Calculated results with some random noise added

## beta-Ga2O3 in C2/m, Ti_Ga-Zn_Ga pair
approximate HSE06 results
binding energy (positive if they attract) (Fermi level at the host's own trapped hole's level): -0.33 eV